Estimated by a model fitted to DFT

According to estimated r2SCAN+rVV10, Pm-3m MgAg(100) on Im-3m Ta(110) has a work of separation of 2.8 J/m^2.

According to estimated r2SCAN+rVV10, AuSn(0001) (P63/mmc) covered by Zr3O(0001) (R-3c) has a work of separation of 3.39 J/m^2.

According to estimated r2SCAN+rVV10, the BN(0001) (layered boron nitride structure)–Fe(110) interface (remark: this method failed its lab check) has a work of separation of 0.8 J/m^2.

At the estimated r2SCAN+rVV10 level, NaHoS2(0001) (R-3m) covered by Co(111) (Fm-3m) (remark: this method failed a lab check: work of separation) shows a work of separation of 0.44 J/m^2.

At the estimated r2SCAN+rVV10 level, Ba3P2O8(0001) (R-3m) covered by AgScO2(0001) (R-3m) shows a work of separation of 1.13 J/m^2.

At the estimated r2SCAN+rVV10 level, CaZnF4(112) (I41/a) covered by BaNiF6(10-10) (R-3m) shows a work of separation of 0.62 J/m^2.

According to estimated r2SCAN+rVV10, P63/mmc TaS2(0001) on P63/mmc WS2(0001) (remark: this method failed a lab check: work of separation) has a work of separation of 0.39 J/m^2.

According to estimated r2SCAN+rVV10, FeRh(100) (Pm-3m) covered by NbAu2(10-11) (P6/mmm) has a work of separation of 3.81 J/m^2.

According to estimated r2SCAN+rVV10, Fm-3m TaN(100) on Fd-3m LuRh2(110) has a work of separation of 3.2 J/m^2.

According to estimated r2SCAN+rVV10, AgAlTe2(101) (I-42d) covered by AuSn(0001) (P63/mmc) (remark: this method failed a lab check: work of separation) has a work of separation of 1.06 J/m^2.

At the estimated r2SCAN+rVV10 level, RbLuO2(10-14) (R-3m) covered by LaSeF(0001) (P63/mmc) shows a work of separation of 1.17 J/m^2.

According to estimated r2SCAN+rVV10, CaSnO3(10-14) (R-3) covered by La2O3(110) (Ia-3) has a work of separation of 1.42 J/m^2.